Machine-learning estimates, not calculations

Within ML-predicted HSE, Cu at the Zn position neighboring K at the Zn position in zincite (ZnO) is found to have a pair binding energy (positive = bound) for (Cu_Zn–K_Zn)′ from Cu_Zn^× + K_Zn′ of 0.19 eV.